Predictions of a model fitted to DFT.

crystal & space group & system & theory & remark & result \\
\hline
InSe(0001) (R3m)/CdSe(10$\bar{1}$0) (P6$_{3}$mc) & - & - & ML-r²SCAN+rVV10 with HSE06 band edges & - & valence offset (film less substrate) 0.29 eV \\
amorphous Si83Sr17 oxide & - & - & ML-r²SCAN+rVV10 & a learned potential made the glass & density 2.68 g/cm³ \\
bismuth magnesium fluoride BiMgF$_{5}$ & #15 & - & ML-DFT (r2SCAN) & - & bulk modulus 74 GPa \\
KLiAgSbS4 & I-4 & - & ML-r²SCAN+rVV10, quasi-harmonic to first order & - & mean linear thermal expansion at 300 K by r2SCAN 18.7 10⁻⁶/K \\
Ag(100) (Fm$\bar{3}$m)/Ba$_{3}$P$_{2}$O$_{8}$(0001) (R$\bar{3}$m) stack, coincidence cell 2 & - & - & ML-r²SCAN+rVV10 with HSE06 band edges & this method failed a lab check & electron barrier 4.66 eV \\
hafnium cobalt silicide Hf$_{3}$Co$_{2}$Si$_{3}$ & #193 & (11$\bar{2}$2) surface plane & ML-DFT (r2SCAN) & - & work function 4.07 eV \\
HfTa2Mn2CuInSn2 & Amm2 & - & ML-DFT (r2SCAN) & - & formation energy -0.07 eV per atom \\
Sr$_{5}$Au$_{2}$Bi intermetallic & #140 & - & ML-DFT (r2SCAN) & - & shear modulus 14.4 GPa \\
gallium in platinum at 400 K & - & - & ML-DFT (r2SCAN) & - & free energy of segregation to grain boundaries -0.13 eV \\
Pd(111) contact to monolayer WSi$_{2}$N$_{4}$ & - & - & ML-r²SCAN+rVV10 with HSE06 band edges & this method failed a lab check & electron barrier 1.34 eV \\
Sc$_{2}$SiN$_{2}$ & #129 & - & ML-DFT (r2SCAN) & - & shear modulus 121 GPa \\
PdBi$_{2}$ contact to monolayer MoSe$_{2}$ & - & - & ML-r²SCAN+rVV10 with HSE06 band edges & this method failed a lab check & electron barrier 0.39 eV \\
amorphous SiAlTiScO$_{x}$ (Si:Al:Ti:Sc = 58:15:13:14) & - & - & ML-DFT (r2SCAN) & a learned potential made the glass & formation energy -3.06 eV/atom \\
lithium zinc rhenium nitride LiZn$_{2}$ReN$_{4}$ & #31 & (110) surface plane & ML-DFT (r2SCAN) & - & ionization energy 5.48 eV \\
rubidium calcium gallium sulfide RbCa$_{2}$GaS$_{4}$ & #62 & temperature: 300 & ML-DFT (r2SCAN) & - & mean lattice thermal conductivity with one isotope of each element at 300 K by the Boltzmann equation in r2SCAN 1.38 W/(m K) \\
Pd$_{9}$Ga$_{2}$Sn intermetallic & #123 & - & ML-DFT (r2SCAN) & - & bulk modulus 171 GPa \\
CaHfO$_{3}$/CaSnO$_{3}$ heterostructure (substrate: SrTiO$_{3}$(001)) & - & - & an ML model of a dielectric-dependent hybrid + SOC & this method failed a lab check & electron barrier from the first layer into the second -2.02 eV \\
ordered Sc$_{0.125}$Al$_{0.875}$N & #8 & Al vacancy migration, ion charge: 3, path: the easiest & ML-HSE06 on a learned potential's paths & - & migration barrier 1.95 eV \\
cadmium titanium fluoride CdTiF$_{5}$ & #15 & calculated at 300 K & ML-r²SCAN+U & - & isotopically pure lattice thermal conductivity 1.91 W/(m K) \\
Nb$_{3}$Al/a-ZrO$_{2}$ interface & - & - & ML-DFT (r2SCAN) & a learned potential made the glass & unrelaxed work of separation 2.69 J/m² \\
K2BiSi3O9 & Pccm & - & ML-r²SCANh & - & electronic permittivity 2.82 \\
cobalt nickel silicide CoNi$_{3}$Si$_{4}$ & #11 & (012) surface plane & ML-RPBE & - & adsorption energy of H by RPBE -0.52 eV \\
crystalline Zr$_{3}$RhN$_{4}$/a-ZrO$_{2}$ interface & - & - & ML-DFT (r2SCAN) & a learned potential made the glass; this method failed a lab check & effective work function 3.63 eV \\
P4/mbm YB4(100) on Pnnm RuSb2(101) & - & - & ML-r²SCAN+rVV10 & this method failed a lab check & work of separation 2.33 J/m² \\
BeSiN$_{2}$(100) (Pna2$_{1}$) on an AgInO$_{2}$(01$\bar{1}$2) (R$\bar{3}$m) substrate & - & - & ML-r²SCAN+rVV10 & this method failed a lab check & work of separation 2.14 J/m² \\
CsO(011) (Immm) on a Ge(110) (Fd$\bar{3}$m) substrate, coincidence cell 2 & - & - & ML-r²SCAN+rVV10 & this method failed a lab check & work of separation 0.41 J/m² \\
amorphous SrKZrO$_{x}$ (Sr:K:Zr = 47:34:19) & - & - & ML-r²SCAN+rVV10 & a learned potential made the glass & Young's modulus 45.7 GPa \\
sodium neptunium selenide NaNpSe$_{2}$ & #166 & - & ML-r²SCAN+rVV10 & - & electron effective mass 0.43 electron masses \\
potassium rubidium platinum sulfide KRbPtS$_{2}$ & #2 & - & ML-hybrid DFT (HSE06) & - & estimated band gap 2.40 eV \\
BiInTeS2 & P21/m & - & ML-r²SCAN+rVV10 & - & estimated band gap 1.28 eV \\
Pt(111) on NbN(001) (rock salt structure) & - & - & ML-r²SCAN+rVV10 & this method failed a lab check & work of separation 3.39 J/m² \\
LaZn on α-Ga2O3(0001) & - & - & ML-DFT (r2SCAN) & - & interface energy -4.49 J/m² \\